Surrogate-model predictions

According to estimated r2SCAN, mobile interstitial C with charge -1 in silicon has a migration barrier of 0.55 eV.
At the surrogate HSE06 level, diffusing Au interstitials in charge state -1 in tetragonal ZrO2 shows a migration energy of 1.3 eV.